crystal, symmetry, system, method, result
hexagonal Ti5RuSb3, P6_3/mcm, (11-20) surface, an ML model of the study of adsorption in HSE06 (starting from r2SCAN's structures), ΔE_H* (HSE06) -1.2 eV
orthorhombic Ni9GaB8, Cmcm, (310) surface, ML-RPBE, RPBE-calculated adsorption energy E_ads for CH3 0.4 eV
LuBi3O6, R-3, (10-14) surface, an ML model of the study of adsorption in HSE06+D4 (starting from r2SCAN's structures), CO adsorption energy (HSE06+D4) -0.4 eV
tetragonal Sr2PdPt4Si3, I-42m, (103) surface, ML-RPBE, ΔE_O (RPBE) -1.0 eV
orthorhombic MoCo2, Cmcm, (001) surface, ML-RPBE, ΔE_H (RPBE) -0.6 eV
tetragonal In14SnBi, P4/mmm, (001) surface, ML-RPBE, RPBE-calculated adsorption energy E_ads for OH 0.4 eV
rhombohedral Pt2Po3, R-3m, (0001) surface, ML-DFT-r2SCAN, DFT-r2SCAN CO adsorption energy -0.1 eV
tetragonal ordered Sn0.25Ge0.5Si0.25, I-42d, (102) surface, an ML model of the study of adsorption in HSE06+D4 (starting from r2SCAN's structures), energy of adsorption of oxygen from D4-corrected HSE06 -0.5 eV
Bi2O2ICl, P4/nmm, (100) surface, ML-DFT-r2SCAN, DFT-r2SCAN NH3 adsorption energy -0.8 eV
monoclinic LaMoBO6, P2_1, (10-1) surface, ML-DFT-r2SCAN, DFT-r2SCAN CO adsorption energy -0.4 eV
orthorhombic GaSi, Pnma, (010) surface, an ML model of the study of adsorption in HSE06 (starting from r2SCAN's structures), ΔE_H* (HSE06) -0.3 eV
tetragonal ZrOsB, I4_1/amd, (001) surface, ML-RPBE, RPBE-calculated adsorption energy E_ads for CO -2.4 eV
Sc5Si2Sb2, Cmce, (100) surface, "ML-BEEF-vdW, on RPBE's structures", adsorption energy ΔE_O calculated with the BEEF-vdW functional -2.4 eV
monoclinic Nb4V2In3C3, C2/c, (10-2) surface, ML-DFT-r2SCAN, r²SCAN ΔE_ads(N) -1.7 eV
tetragonal BaCuBiP, P4/nmm, (102) surface, ML-RPBE, ΔE_N (RPBE) 0.8 eV
Nd5InP4, Cmcm, (101) surface, ML-RPBE, ΔE_H (RPBE) -0.3 eV
cubic Ni5S8, F-43m, (111) surface, an ML model of the study of adsorption in HSE06 (starting from r2SCAN's structures), ΔE_O* (HSE06) 1.8 eV
orthorhombic Fe7Ga3H2, Cmmm, (010) surface, ML-RPBE, ΔE_H (RPBE) 0.1 eV
Co4MgGe3, R3, (0001) surface, ML-RPBE, ΔE_H (RPBE) -0.5 eV
orthorhombic Ti6MnGe, Pmna, (001) surface, an ML model of the study of adsorption in HSE06 (starting from r2SCAN's structures), ΔE_N* (HSE06) -3.3 eV
monoclinic Y6Te5S, C2/m, (001) surface, ML-DFT-r2SCAN, DFT-r2SCAN OH adsorption energy -2.5 eV
Ba2FeNi2N2, Aea2, (100) surface, ML-DFT-r2SCAN, DFT-r2SCAN NH2 adsorption energy -0.9 eV
hexagonal Hf2SiC, P6_3/mmc, (11-22) surface, an ML model of the study of adsorption in HSE06+D4 (starting from r2SCAN's structures), energy of adsorption of hydrogen from D4-corrected HSE06 -1.2 eV
trigonal Sc2VN3, P-3m1, (10-12) surface, an ML model of the study of adsorption in HSE06+D4 (starting from r2SCAN's structures), energy of adsorption of sulfur from D4-corrected HSE06 -1.1 eV
rhombohedral Zr2SiO, R-3m, (0001) surface, an ML model of the study of adsorption in HSE06+D4 (starting from r2SCAN's structures), CO adsorption energy (HSE06+D4) -2.1 eV
tetragonal La2In2PdPt, P4mm, (110) surface, ML-RPBE, ΔE_H (RPBE) -0.4 eV
orthorhombic aluminium antimonate, Cmmm, (010) surface, ML-DFT-r2SCAN, DFT-r2SCAN OH adsorption energy 2.2 eV
monoclinic Ge3Sb4, Pm, (011) surface, an ML model of the study of adsorption in HSE06 (starting from r2SCAN's structures), ΔE_H* (HSE06) 0.0 eV
YNi6Ge4, R-3m, (10-10) surface, ML-RPBE, RPBE-calculated adsorption energy E_ads for OH -1.0 eV
orthorhombic Pt4Si, Cmmm, (010) surface, ML-RPBE, RPBE-calculated adsorption energy E_ads for CH3 0.6 eV
orthorhombic HfZrNi4Si4, C222_1, (100) surface, ML-RPBE, ΔE_S (RPBE) -2.2 eV
tetragonal CeCuAl3, I4mm, (100) surface, an ML model of the study of adsorption in HSE06 (starting from r2SCAN's structures), HSE06 adsorption energy of OH -1.8 eV